Estimated by a model fitted to DFT

Within surrogate r²SCAN+rVV10, R-3m LiPb(11-20) on Cmcm TiSi2(021) is found to have an ideal work of separation of 1.32 J m-2.
the orthorhombic BaAg2 (121)/tetragonal IrO2 (100) interface was studied in surrogate r²SCAN+rVV10, where its ideal work of separation equals 2.37 J m-2.